Machine-learning estimates:

With ML-r²SCAN, we obtain for Ca2(Se2O5)(SeO3) (P-1) an integrated IR intensity (strongest peak) of 985 km/mol.

Calculations on CrRuGe (#107) with ML-r²SCAN yield an imaginary part of the interband dielectric function at 0.75 eV of 18.9.

Calculations on BaSc4O8 (#166) with ML-r2SCAN+U shifted to the HSE06 gap yield a n(E ⊥ c) at 589 nm of 1.99.

With ML-r2SCAN+rVV10, we obtain for Rh2VTe6 (#12) an imaginary part of the interband dielectric function at 3 eV of 14.9.

Calculations on a Ta (110) coating on ZrSi2 (001) (C49 structure) with ML-r2SCAN+rVV10 (remark: this method failed a lab check) yield an angle of contact of 67 degrees.

With ML-r2SCAN+rVV10, we obtain for CsKNa2S2 (#99) a cohesion energy of 3.00 eV atom⁻¹.

With ML-r²SCAN, we obtain for Y12Ir2Pd3S13 (#115) a C66 of 60.2 GPa.

Calculations on zinc-site aluminum in Mg2HgZnSe4 (#121) (Δμ at the growth limit of lowest defect ΔH_f) with ML-r2SCAN+rVV10 with HSE06 band edges (remark: further charges may be stable) yield an energy of formation for net charge 0 with the electron chemical potential at the VBM of 0.78 eV.